compound  symmetry  case  method  remark  result
Ni(001) coating on LiTaO3(10−10)  -  -  ML-r2SCAN+rVV10 with HSE06 band edges  -  electron barrier 1.47 eV
intermetallic Dy2Pd12Co7(21-30) slab  P-6  -  ML-r2SCAN meta-GGA  -  surface energy 1.72 J/m2
K4Na3LiSi8  P21/c  Na vacancy  ML-r2SCAN with HSE06 band edges  further charges may be stable  transition level above valence band (+1/0) 0.18 eV
amorphous hafnium aluminum germanium oxide (Al/(Hf+Al+Ge) = 0.25, Ge/(Hf+Al+Ge) = 0.09)  -  -  ML-r2SCAN meta-GGA  a learned potential made the glass  static dielectric constant 15.6